Estimates for ideal, clean interfaces

P6/mmm ThIr5(11-21) on Fm-3m RbBr(110) / ML-r²SCAN+rVV10 (remark: this method failed a lab check: work of separation) / ideal work of separation 0.71 J m⁻²
tetragonal Ba2SnO4(001)/B1 MgO(100) stack / ML-r²SCAN+rVV10 / ideal work of separation 0.77 J m⁻²